Machine-learning estimates, not calculations

4H-SiC, Ti in place of one Si atom paired with a Cr interstitial
functional: ML-predicted HSE06
binding energy (positive if they attract) (Ti_Si(0) + Cr_i(-1) → Ti_Si–Cr_i(-1)): 1.1 eV

wurtzite GaN, vacancy on the N sublattice paired with a single Re atom replacing Ga at nearest-neighbour distance
functional: ML-HSE06
binding energy (positive if they attract) (Re_Ga(+3) + v_N(+1) → Re_Ga–v_N(+4)): -1.27 eV

polar orthorhombic HfO2, nearest-neighbor pair of Zr on the Hf site and Si in place of one O atom
functional: ML-HSE06
fixed-charge binding energy for Si_O(0) + Zr_Hf(0) → Si_O–Zr_Hf(0): 0.14 eV

bulk hexagonal BN, As_N-Nb_B pair
functional: surrogate HSE06
binding energy (positive if they attract) (As_N(0) + Nb_B(+1) → As_N–Nb_B(+1)): 1.26 eV